Machine-learning estimates, not calculations

* ScGe(001) with a Ti3InN(111) overlayer: ML-estimated r2SCAN+rVV10 work of separation 2.58 J/m²
* Cu6Sn5(100) with an Os(0001) overlayer: ML-estimated r2SCAN+rVV10 work of separation 3.38 J/m²
* hexagonal C(0001) with a Cu3Au(111) overlayer: ML-estimated r2SCAN+rVV10 work of separation 0.43 J/m²
* Ag(100) with a MgAu(110) overlayer: ML-estimated r2SCAN+rVV10 work of separation 1.98 J/m²
* KErTe2(10-14) with an IrSb3(110) overlayer: ML-estimated r2SCAN+rVV10 work of separation 0.76 J/m²
* Pb(100) with a Ti2N(110) overlayer: ML-estimated r2SCAN+rVV10 work of separation 2.58 J/m²
* rhombohedral CuAlO2(01-12) with a hexagonal Co(10-10) overlayer: ML-estimated r2SCAN+rVV10 (remark: this method failed a lab check: work of separation) work of separation 1.45 J/m²
* SiGe(110) with a Pd5B2(100) overlayer: ML-estimated r2SCAN+rVV10 (remark: this method failed a lab check: work of separation) work of separation 2.77 J/m²
* Mo2N(001) with a PdGe(011) overlayer: ML-estimated r2SCAN+rVV10 work of separation 2.49 J/m²
* R-3m Sr2NI(11-20) on P-3m1 Pr2O3(0001): ML-estimated r2SCAN+rVV10 work of separation 0.9 J/m²
* Cmcm YGe(010) on P63/mmc V2AlC(10-10): ML-estimated r2SCAN+rVV10 work of separation 1.87 J/m²
* Pnma SrRuO3(100) on Aem2 Ta3S2(010): ML-estimated r2SCAN+rVV10 work of separation 1.73 J/m²
* La(001) on TaC(001) (rock salt structure): ML-estimated r2SCAN+rVV10 (remark: this method has passed no lab check, and failed one on pairs that react) work of separation 2.28 J/m²
* NbSe2(0001) with a GdSb(100) overlayer: ML-estimated r2SCAN+rVV10 work of separation 1.58 J/m²
* SiO2(001) (I-42d) with a MgI2(0001) overlayer: ML-estimated r2SCAN+rVV10 work of separation 0.19 J/m²
* rhombohedral LaAlO3(01-12) with a Tl(10-10) overlayer: ML-estimated r2SCAN+rVV10 (remark: this method failed a lab check: work of separation) work of separation 0.92 J/m²
* Pnnm CuSe2(101) on P6/mmm AlB2(10-12): ML-estimated r2SCAN+rVV10 work of separation 1.54 J/m²
* NbTe4(111) with an YB12(111) overlayer: ML-estimated r2SCAN+rVV10 work of separation 1.54 J/m²
* Ag2ZnSnS4(001) with a PrPt2(100) overlayer: ML-estimated r2SCAN+rVV10 (remark: this method failed a lab check: work of separation) work of separation 2.24 J/m²
* SmRh(111) with a PtCoO2(0001) overlayer: ML-estimated r2SCAN+rVV10 work of separation 5.05 J/m²
* BeTe(110) with a NaLuS2(10-14) overlayer: ML-estimated r2SCAN+rVV10 work of separation 0.47 J/m²
* Na3P(0001) with a BaHCl(001) overlayer: ML-estimated r2SCAN+rVV10 work of separation 0.24 J/m²
* C2/m Hf2Te(001) on Pm-3m HoHg(100): ML-estimated r2SCAN+rVV10 work of separation 1.93 J/m²
* GaSe(0001) (P6_3/mmc) with an YCu5(10-10) overlayer: ML-estimated r2SCAN+rVV10 (remark: this method failed a lab check: work of separation) work of separation 0.78 J/m²
* Sn(100) on NiGe(111): ML-estimated r2SCAN+rVV10 (remark: this method has passed no lab check, and failed one on pairs that react) work of separation 1.35 J/m²
* Nb(110) on NbN(110): ML-estimated r2SCAN+rVV10 (remark: this method has passed no lab check, and failed one on pairs that react) work of separation 4.13 J/m²
* SnS2(0001) with a Nb5B6(010) overlayer: ML-estimated r2SCAN+rVV10 (remark: this method failed a lab check: work of separation) work of separation 3.3 J/m²
* cubic HfO2(111) with a PbSb2O6(11-20) overlayer: ML-estimated r2SCAN+rVV10 work of separation 1.78 J/m²
* Fm-3m Au(110) on P6/mmm NbAu2(11-20): ML-estimated r2SCAN+rVV10 work of separation 2.87 J/m²
* cubic HfO2(110) with an Er(0001) overlayer: ML-estimated r2SCAN+rVV10 (remark: this method failed a lab check: work of separation) work of separation 2.32 J/m²
* Ir2P(100) with a CoGe(001) overlayer: ML-estimated r2SCAN+rVV10 work of separation 4.41 J/m²
* Pm-3m YbHg(110) on Immm V3B4(110): ML-estimated r2SCAN+rVV10 work of separation 2.57 J/m²